ML-r2SCAN+rVV10 with HSE06 band edges gives I-42d CuAlSe2(103) on Fd-3m Ag2MoO4(110) a valence offset (film less substrate) of 1.20 eV.

ML-r2SCAN+rVV10 predicts that monolayer HfS2 on Al(100) has a unrelaxed work of separation of 0.39 J/m².

ML-r²SCAN gives amorphous Mg-doped In2O3 (9 cation % Mg) (remark: a learned potential made the glass) a static dielectric constant of 15.6.

ML-r2SCAN+rVV10 gives amorphous Hf74Sc26 oxide (remark: a learned potential made the glass) a density of 8.25 g/cm³.

ML-r2SCAN+rVV10 gives amorphous In-Sn-Hf-Al-O (cation ratio In:Sn:Hf:Al = 37:32:16:15) (remark: a learned potential made the glass) a density of 6.80 g/cm³.

ML-r2SCAN+rVV10 with HSE06 band edges predicts that titanium (0001) deposited on silver indium sulfide (110) (remark: this method failed a lab check) has an electron barrier of -0.15 eV.

ML-r²SCAN predicts that CsAlGe4O7 (space group Pc) has a static permittivity of 8.2.

ML-r2SCAN+rVV10 predicts that the gold (100)/1L-Bi2Te3 junction has a unrelaxed work of separation of 0.86 J/m².

ML-GGA-PBEsol gives Np3AlIr4N3 (space group No. 166) a resistivity at 300 K of 94 μΩ cm.

ML-r2SCAN+rVV10 gives a (01-18)-oriented GaSeI surface (space group No. 160) a surface energy of 0.28 J/m².

ML-r²SCAN gives Be2Al3Te2 (space group No. 10) an energy of formation of -0.07 eV per atom.

ML-r2SCAN+rVV10 predicts that amorphous germanium-arsenic-tellurium-selenium (38 at.% Ge, 19 at.% As, 20 at.% Te and 23 at.% Se) (remark: a learned potential made the glass) has a formation energy of -0.01 eV/atom.

ML-r2SCAN and r2SCAN+rVV10 predicts that ZnV2O2F8 (space group P-1) has a static permittivity of 5.71.

ML-r2SCAN+rVV10 with HSE06 band edges gives bismuth (0001) deposited on lanthanum copper oxyselenide (101), fit 2 (remark: this method failed a lab check) an electron barrier of 1.85 eV.

ML-r²SCAN gives a Vac_Pt⁰ center in half-Heusler ErPtBi (Pt-rich growth conditions) a defect formation energy of 1.90 eV.

ML-r²SCAN gives a Vac_O⁰ center in NdRuO3 perovskite (O-rich growth conditions) a defect formation energy of 4.33 eV.

ML-r²SCAN gives a (103)-oriented Sr2ZnO4 surface (space group No. 139) a work function of 5.09 eV.

ML-r²SCAN predicts that AlSi8As (space group No. 31) has an electronic permittivity by r2SCAN of 11.1.

ML-r²SCAN predicts that Hf2Nb3N4 (space group No. 12) has a resistivity at 300 K of 45.7 μΩ cm.

ML-HSE gives interstitial Hf in Cu2HfO5 (space group P1) (remark: further charges may be stable) a transition level above valence band (+1/0) of 1.45 eV.

ML-r2SCAN+rVV10 predicts that amorphous B-Sr-O (cation ratio B:Sr = 68:32) (remark: a learned potential made the glass) has a Young's modulus of 51.1 GPa.

an ML model of a dielectric-dependent hybrid+SOC gives the β-Ga1.75In0.25O3/β-Sc0.5Al1.5O3 heterojunction, pseudomorphic on β-Ga2O3(−201) (remark: this method failed a lab check) an electron barrier from the first layer into the second of 1.69 eV.

ML-HSE predicts that Al3Zn2HgCl5F10 (space group No. 71) has an estimated band gap of 3.91 eV.

ML-HSE gives Na2PdH4 (space group No. 123) an estimated band gap of 2.88 eV.

ML-r²SCAN predicts that RhCuZn2 (space group Fm-3m) has a plasma frequency of 6.75 eV.

ML-r²SCAN gives a (103)-oriented PdPtSn2 surface (space group No. 123) a work function of 4.46 eV.

ML-r2SCAN+rVV10 with HSE06 band edges gives Sn on Se's site in SnSe2 (space group P-3m1) (remark: further charges may be stable) a transition level above valence band (0/-1) of 1.15 eV.

ML-r2SCAN+rVV10 gives P63/mmc Co(10-10) on Fm-3m NiSi2(111) (remark: this method failed a lab check) a work of separation of 3.47 J/m².

ML-r²SCAN gives NaBiTe2 (space group No. 221) a mean electron mass of 0.120 electron masses.

ML-r2SCAN+rVV10 gives GaH20Br2N2Cl2O8 (space group No. 14) a bulk modulus of 21.4 GPa.

ML-r2SCAN+rVV10 gives BL MoAg2Se4 (remark: this method failed a lab check) a work of separation of 0.290 J/m².

ML-HSE06, on the structure from r2SCAN+U predicts that K2P3O8 (space group No. 100) has an electronic permittivity of 2.26.